# Values estimated by a neural network for known or invented materials (not calculations)

Crystal & Space group & Theory & Maximum atomic magnetic moment μ$_{max}$ [μ_B] \\
\hline
OsVO₄ & P2₁/c, no. 14 & ML-r2SCAN+U+rVV10 & 1.11 \\
LaNiO3 & P-1 & ML-r2SCAN & 1.09 \\
Sc9Fe5PbO21 & P1 & ML-HSE06 & 3.9 \\
Mn$_2$IrO$_6$ & P321 & ML-r2SCAN+U & 2.89 \\